monoclinic Nb₃Bi₂Sb₂IrO₁₄ in No. 14 / ML-r²SCAN / bulk modulus: 93 GPa
tetragonal CaMg₃SiN₄ in No. 88, O substituting for N / ML-r2SCAN with HSE06 band edges (remark: further charges may be stable) / transition level above valence band (0/-1): 3.56 eV